Estimates, from a fitted model

Columns: ML-estimated band gap E_g [eV]; ML-estimated formation enthalpy per atom [eV per atom]
CuSbPbSe<sub>1.05</sub>S<sub>1.95</sub> 1.07 -0.37
TmPrO<sub>3</sub> 5.35 -3.9
monoclinic K<sub>3</sub>Se<sub>11</sub>Ta<sub>2</sub> [P2<sub>1</sub>/c] 1.62 -0.8
Nd<sub>4</sub>Se<sub>2.97</sub>S<sub>0.03</sub>O<sub>4</sub> 1.92 -3.0
Cu0.1Ag0.9Cd2AlSe4 1.82 -0.69
Sn<sub>0.27</sub>Ge<sub>0.73</sub>Se 1.00 -0.33
Sr0.7In0.3Te0.45Se0.35Zr0.2 0.95 -1.5
TlEr<sub>2</sub>PS<sub>7</sub> 2.54 -1.3
SrMgSnSe<sub>3.99</sub>S<sub>0.01</sub> 2.01 -1.2
CuW<sub>0.9</sub>Te<sub>0.1</sub>O<sub>4</sub> 2.38 -1.7
CuSi<sub>2</sub>S<sub>2</sub>N<sub>2</sub> 1.80 -0.74
Sb<sub>4</sub>H<sub>2</sub>S<sub>0.95</sub>Se<sub>0.05</sub>O<sub>10</sub> 3.24 -1.4
Y0.9Al0.1N 2.07 -1.8
NbReO4 1.03 -2.2
SrBa3As2O9 5.08 -2.7
CsErGe<sub>0.06</sub>Sn<sub>0.94</sub>S<sub>4</sub> 2.68 -1.5
SnSe<sub>0.18</sub>S<sub>1.82</sub> 1.95 -0.52
BaSeF 2.10 -2.9
Na<sub>10</sub>Sn<sub>4</sub>Te<sub>8</sub>Se<sub>5</sub> 1.31 -0.80
Cu1.89Ni0.11O 2.39 -0.62
Rb<sub>2</sub>GePbS<sub>4</sub> 2.43 -0.9
Nd4Zr3O12 [P-1] 4.94 -3.8
NaCd2GaTe4 1.58 -0.58
PdClBr 1.83 -0.54
MgO<sub>0.95</sub>Br<sub>0.05</sub> 7.51 -3.1
Bi2Te2.85S0.15 0.20 -0.17
Cu<sub>0.45</sub>Ag<sub>0.55</sub>In<sub>5</sub>S<sub>8</sub> 1.49 -0.68
BeCu<sub>2</sub>GeS<sub>4</sub> 2.47 -0.62
C<sub>2</sub>PO<sub>3</sub> 5.13 -1.1
AgAl<sub>0.08</sub>Ga<sub>0.92</sub>O<sub>2</sub> 2.61 -1.5
GaSnAgSe<sub>4</sub> 1.57 -0.49
Cd<sub>3</sub>HgS<sub>4</sub> 1.80 -0.63